ML-r²SCAN gives hexagonal La₄MgNi₅ in P6₃, #173 a universal elastic anisotropy index of 0.5.